These calculated values have been blurred a little, so none is exact

[approximate HSE06] polar orthorhombic HfO2 (Pca21), substitutional scandium on the hafnium sublattice (remark: the host may rearrange around Sc_Hf(+1)): transition level above valence band (+1/0) = 0.21 eV
[approximate HSE06] 4H-SiC, complex of Ti at a site normally held by Si and the Si-on-C substitution at nearest-neighbour separation: binding energy (attraction positive) for Si_C(0) + Ti_Si(0) → Si_C–Ti_Si(0) = 0.51 eV